Estimates, from a fitted model

# ML-estimated optical refractive index; ML-estimated high-frequency dielectric constant; ML-estimated band gap energy [eV]; ML-estimated elastic modulus [GPa]
Na2O7PtSi2 = 1.8 3.04 2.8 100
Fe2S2.96O0.04 = 3.5 11.8 0.67 76
HfBe3Cd12Se17 = 2.5 6.0 2.1 49
Be3P8Si3Yb2 = 3.3 10.0 1.1 120
H4MgO10P2Sr2 (P-1, no. 2) = 1.6 2.75 7.4 100
Ce2V4O13 = 2.0 4.04 1.8 90
O8RbW2Yb = 1.9 3.81 4.3 130
C4CuO4Tl2 (P21/c, no. 14) = 2.1 4.15 2.2 31